These calculated values have been blurred a little, so none is exact.

This section concerns migration of the F_O–V_O pair in orthorhombic hafnia (Pca2₁, polar orthorhombic, 3+ charge state) (remark: The guest and the vacancy have formal charges of one sign, so they may repel, and be kept together only by the definition), whose energy of the highest-lying transition state in which the impurity atom moves in approximate HSE06 is 0.5 eV.
For migration of the S_P–V_P pair in cubic indium phosphide (F4̄3m, zinc-blende, neutral charge state), the energy of the highest-lying transition state in which the impurity atom moves expected from approximate HSE06 is about 1.78 eV.
For migration of the S_N–V_N pair in hexagonal boron nitride (P6₃/mmc, hexagonal, 2+ charge state) (remark: The guest and the vacancy have formal charges of one sign, so they may repel, and be kept together only by the definition; At the highest saddle the closed shell isn't the lowest electronic state), we find the approximate HSE06 energy of the highest-lying transition state in which the impurity atom moves to be about 4.27 eV.
Here the energy of the highest-lying transition state in which the impurity atom moves for In migration by the vacancy mechanism in ZnO (P63mc, wurtzite, on Zn's site, paired with a vacancy of Zn, charge -1) is given by approximate HSE06 as 0.1 eV.
The value we adopt for the approximate r²SCAN energy of the highest-lying transition state in which the impurity atom moves of migration of the Ti_Sn–V_Sn pair in tetragonal tin dioxide (P4₂/mnm, rutile, 4- charge state) is 2.4 eV.
As for migration of the N_O–V_O pair in monoclinic hafnia (P2₁/c, monoclinic, 1+ charge state), the energy of the highest-lying transition state in which the impurity atom moves with approximate r²SCAN comes out at about 2.14 eV.
Question: For migration of the P_Si–V_Si pair in cubic silicon carbide (F4̄3m, 3C, neutral charge state, unpaired electrons: 1), what is the energy of the highest-lying transition state in which the impurity atom moves in approximate HSE06? Answer: about 5.12 eV.
With the approximate r²SCAN functional, the energy of the highest-lying transition state in which the impurity atom moves for P migration by the vacancy mechanism in GaAs (F-43m, zinc-blende, on As's site, paired with a vacancy of As, charge -1) works out to 2.3 eV.
Question: For migration of the S_O–V_O pair in orthorhombic hafnia (Pca2₁, polar orthorhombic, neutral charge state) (remark: At the highest saddle the closed shell isn't the lowest electronic state), what is the energy of the highest-lying transition state in which the impurity atom moves in approximate r²SCAN? Answer: about 1.49 eV.
With exchange and correlation described by approximate r²SCAN, the energy of the highest-lying transition state in which the impurity atom moves for migration of the Fe_Al–V_Al pair in monoclinic aluminum oxide (C2/m, θ-phase, 3- charge state, unpaired electrons: 5) is 2.00 eV.
The short answer is that the approximate HSE06 energy of the highest-lying transition state in which the impurity atom moves for migration of the Zr_Hf–V_Hf pair in monoclinic hafnia (P2₁/c, monoclinic, 4- charge state) is 2.27 eV.
In the case of migration of the F_O–V_O pair in rhombohedral aluminum oxide (R3̄c, corundum, 1+ charge state) (remark: At the highest saddle the closed shell isn't the lowest electronic state), the energy of the highest-lying transition state in which the impurity atom moves from approximate r²SCAN is 4.5 eV.
If approximate r²SCAN is used for migration of the C_O–V_O pair in hexagonal zinc oxide (P6₃mc, wurtzite, neutral charge state), the resulting energy of the highest-lying transition state in which the impurity atom moves is about 0.43 eV.
The entry for Au migration by the vacancy mechanism in Ir (Fm-3m, fcc, on Ir's site, paired with a vacancy of Ir) records the approximate r²SCAN energy of the highest-lying transition state in which the impurity atom moves as 1.3 eV.
Checked the approximate HSE06 energy of the highest-lying transition state in which the impurity atom moves for migration of the N_Si–V_Si pair in hexagonal silicon carbide (P6₃mc, 4H, 2- charge state, unpaired electrons: 1) and got 4.47 eV.
We report the approximate r²SCAN energy of the highest-lying transition state in which the impurity atom moves for C migration by the vacancy mechanism in In2O3 (Ia-3, bixbyite, on O's site, paired with a vacancy of O, charge 0) (remark: r2SCAN's barrier changed by -0.36 eV from the smaller supercell to the larger, so it may not be converged in the cell's size) as 2.0 eV.
The approximate HSE06 data give the energy of the highest-lying transition state in which the impurity atom moves for migration of the Ta_Hf–V_Hf pair in orthorhombic hafnia (Pca2₁, polar orthorhombic, 3- charge state) as 2.53 eV.
Entry for migration of the B_Si–V_Si pair in hexagonal silicon carbide (P6₃mc, 4H, 2- charge state, unpaired electrons: 3): approximate r²SCAN energy of the highest-lying transition state in which the impurity atom moves = about 2.90 eV.
